# Neural-network predictions for known or invented materials

Calculations on CaFe3Mg2 in Cmcm with ML-DFT (r2SCAN) yield a bulk modulus of 56 GPa.